Machine-learning estimates, not calculations

Task: estimate the estimated HSE06 result for the La-vacancy pair (La_Hf–V_Hf) in m-HfO2.
Answer: complex binding energy (> 0 is attractive) for La_Hf (q = -1) + V_Hf (q = 0) ⇌ (La_Hf-V_Hf) (q = -1) 0.97 eV

Q: What does ML-estimated HSE06 give for Mn on Zr's site next to Si on Hf's site in HfZrO4 (Pc) (an ordered alloy) (remark: shallow levels aren't counted)?
A: The E_c − ε(2+/1+) is 4.71 eV.

Q: What does ML-predicted HSE06 give for the As-As pair (As_Ge–As_Si) in zinc-blende Si0.5Ge0.5 (alloy in an ordered configuration) (remark: shallow levels aren't counted)?
A: The ε(1+/0) − E_v is 0.66 eV.

Task: estimate the surrogate HSE06 result for the La-Co pair (La_Sr–Co_i) in antiferrodistortive O3SrTi (remark: shallow levels aren't counted).
Answer: E_c − ε(3+/2+) 1.35 eV

Q: What does estimated HSE06 give for the Ba-Na pair (Ba_Ga–Na_Ga) in β-Ga2O3 (C2/m, monoclinic)?
A: The complex binding energy (> 0 is attractive) for Ba_Ga (q = -1) + Na_Ga (q = -1) ⇌ (Ba_Ga-Na_Ga) (q = -2) is 0.51 eV.

Task: estimate the estimated HSE06 result for Zn on Ge's site next to interstitial Na in α-quartz GeO2 (P3121) (remark: shallow levels aren't counted).
Answer: ε(0/1−) − E_v 1.7 eV

Task: estimate the ML-HSE06 result for the Na-vacancy pair (Na_Zn–V_In) in GaInO4Zn (P2/m, monoclinic) (alloy in an ordered configuration).
Answer: complex binding energy (> 0 is attractive) for Na_Zn (q = +1) + V_In (q = 0) ⇌ (Na_Zn-V_In) (q = +1) 1.48 eV

Task: estimate the estimated HSE06 result for the Li-N pair (Li_Al–N_i) in alpha-Al2O3.
Answer: complex binding energy (> 0 is attractive) for E_F at the CBM -0.76 eV

Q: What does ML-estimated HSE06 give for the Nb-Y pair (Nb_Mo–Y_Mo) in 2H-MoS2 (remark: shallow levels aren't counted)?
A: The ε(2−/3−) − E_v is 1.04 eV.

Q: What does surrogate HSE06 give for the Pd-C pair (Pd_C–C_i) in C (Fd-3m, cubic)?
A: The complex binding energy (> 0 is attractive) for Pd_C (q = 0) + C_i (q = 0) ⇌ (Pd_C-C_i) (q = 0) is 4.24 eV.

Q: What does ML-HSE06 give for a pair made of substitutional Ga and the vanadium interstitial in Si?
A: The complex binding energy (> 0 is attractive) for Ga_Si (q = -1) + vanadium_i (q = +1) ⇌ (Ga_Si-vanadium_i) (q = 0) is 0.66 eV.

Task: estimate the surrogate HSE06 result for the P-Ti pair (P_C–Ti_C) in 4H-CSi (P6_3mc, hexagonal) (remark: shallow levels aren't counted).
Answer: ε(1+/0) − E_v 2.7 eV